Within ML-DFT-r2SCAN, orthorhombic Zr2Fe2AuP (Pmma) is found to have an energetic preference for ferromagnetism over the lowest-lying alternative ordering of -5 meV per magnetic atom.

trigonal Rb6Mn3Br14 (P3) was studied in ML-r²SCAN+U, where its energetic preference for ferromagnetism over the lowest-lying alternative ordering equals 0 meV per magnetic atom.

Within ML-r²SCAN+U, triclinic Lu3AlFe2O9 (P1) is found to have an energetic preference for ferromagnetism over the lowest-lying alternative ordering of -143 meV per magnetic atom.

monoclinic Nb3AlCoPd2O7 (P21/c) was studied in ML-DFT-r2SCAN, where its energetic preference for ferromagnetism over the lowest-lying alternative ordering equals -8 meV per magnetic atom.

Within ML-DFT-r2SCAN, monoclinic Sr4TaNbRu2O12 (Cm) is found to have an energetic preference for ferromagnetism over the lowest-lying alternative ordering of 5 meV per magnetic atom.

WMoO4 (Pmc21) was studied in ML-r²SCAN+U, where its energetic preference for ferromagnetism over the lowest-lying alternative ordering equals -4 meV per magnetic atom.

Within ML-r²SCANh, monoclinic Cu2CoFe2O6 (P21/c) is found to have an energetic preference for ferromagnetism over the lowest-lying alternative ordering of -123 meV per magnetic atom.

monoclinic Ir2OCl4 (C2/m) was studied in ML-HSE06+D3, where its energetic preference for ferromagnetism over the lowest-lying alternative ordering equals -2 meV per magnetic atom.

monoclinic MnNbTe5 (P21/m) was studied in ML-DFT-r2SCAN, where its energetic preference for ferromagnetism over the lowest-lying alternative ordering equals -2 meV per magnetic atom.

Within ML-r²SCAN+U+rVV10, orthorhombic Mg9Fe3As2Ru2O23 (Pmm2) is found to have an energetic preference for ferromagnetism over the lowest-lying alternative ordering of -123 meV per magnetic atom.

Within ML-DFT-r2SCAN, InFe3B4 (Pm) is found to have an energetic preference for ferromagnetism over the lowest-lying alternative ordering of -22 meV per magnetic atom.

Sr7CaCr8F40 (P1) was studied in ML-r²SCAN+U, where its energetic preference for ferromagnetism over the lowest-lying alternative ordering equals -2 meV per magnetic atom.

Within ML-DFT-r2SCAN, rhombohedral Si2AlNi16 (R3m) is found to have an energetic preference for ferromagnetism over the lowest-lying alternative ordering of 10 meV per magnetic atom.

CuAl4O7 (Cmcm) was studied in ML-r²SCAN+U+rVV10, where its energetic preference for ferromagnetism over the lowest-lying alternative ordering equals -3 meV per magnetic atom.

YFeIO6 (P312) was studied in ML-r²SCAN+U, where its energetic preference for ferromagnetism over the lowest-lying alternative ordering equals -3 meV per magnetic atom.

Within ML-DFT-r2SCAN, hexagonal Mo3SiC2 (P63/mmc) is found to have an energetic preference for ferromagnetism over the lowest-lying alternative ordering of -1 meV per magnetic atom.